Surrogate-model predictions

Within estimated HSE06, Ta on Hf's site next to interstitial Li in monoclinic HfO2 (space group P21/c) (remark: shallow levels aren't counted) is found to have a transition level below conduction band (0/-1) of 0.11 eV.